Surrogate-model predictions

Interstitial Sn diffusion in ordered zinc-blende Si0.5Ge0.5 (charge state +1) was studied in estimated r2SCAN meta-GGA, where its migration barrier equals 1.39 eV.

A Mo atom occupying a Hf lattice site adjacent to a S atom occupying an O lattice site in monoclinic HfO2 was studied in surrogate HSE06 hybrid DFT (remark: shallow levels aren't counted), where its transition level above valence band (-2/-3) equals 5.37 eV.

Within estimated HSE06 hybrid DFT, Nb on B's site next to interstitial Be in cubic BAs (F-43m) is found to have a binding energy (positive if they attract) (Nb_B(+2) + Be_i(0) → Nb_B–Be_i(+2)) of 0.36 eV.

Within estimated HSE06 hybrid DFT, a Sc atom occupying a Ga lattice site adjacent to a Sc atom occupying an In lattice site in InGaZnO4 (P2/m) (ordered alloy) is found to have a binding energy (positive if they attract) (between neutral defects) of 0.08 eV.

A substitutional Fe impurity adjacent to interstitial Si in Si-I was studied in ML-estimated HSE06 hybrid DFT (remark: shallow levels aren't counted), where its transition level below conduction band (+2/0) equals 0.65 eV.

A F atom occupying an O lattice site adjacent to a Se atom occupying an O lattice site in quartz (SiO2) (P3221) was studied in ML-estimated HSE06 hybrid DFT, where its binding energy (positive if they attract) (F_O(-1) + Se_O(0) → F_O–Se_O(-1)) equals 0.93 eV.

Within surrogate HSE06 hybrid DFT, an interstitial H atom adjacent to interstitial W in 2H-WSe2 (remark: shallow levels aren't counted) is found to have a transition level above valence band (+3/+2) of 0.16 eV.

Diffusion of Ga-site Ti via Ga vacancies in zinc-blende GaSb (charge state +2) was studied in estimated HSE06 hybrid DFT, where its migration barrier equals 1.72 eV.

A Lu atom occupying a Zn lattice site adjacent to an interstitial Na atom in zinc-blende ZnS was studied in ML-HSE06 hybrid DFT (remark: shallow levels aren't counted), where its transition level above valence band (+2/0) equals 2.74 eV.

Within estimated HSE06 hybrid DFT, an Ag atom occupying a Ge lattice site adjacent to a Ga atom occupying a Ge lattice site in tetragonal GeO2 (remark: shallow levels aren't counted) is found to have a transition level above valence band (+1/0) of 0.15 eV.

A Li atom occupying an Al lattice site adjacent to a Na atom occupying an Al lattice site in 2H-AlN was studied in ML-estimated HSE06 hybrid DFT (remark: shallow levels aren't counted), where its transition level above valence band (0/-1) equals 1.58 eV.

An Y atom occupying a Ga lattice site adjacent to interstitial Ga in wurtzite GaN (P63mc) was studied in ML-predicted HSE06 hybrid DFT (remark: shallow levels aren't counted), where its transition level above valence band (+1/-1) equals 3.1 eV.